Predictions of a model fitted to DFT for materials that may not exist (not calculations):

We ran ML-hybrid DFT (HSE06) on BiAlO₃ in R3m, No. 160 and found that its optical permittivity ε_opt is 4.95. When P-6m2 NbN(10-10) on I-4 ZnIn2Se4(100) is calculated with ML-r²SCAN+rVV10 with HSE06 band edges (remark: this method failed a lab check), the Schottky barrier to the conduction band is 0.60 eV.